crystal; symmetry; case; theory; ionization potential [eV]
triclinic F₇PSr(0 0 1) surface; P1̄, #2; from the bulk band edges; ML-HSE; 10.43
tetragonal AgKO(0 0 1) surface; I4/mmm, #139; from the bulk band edges; ML-r2SCAN+rVV10; 3.78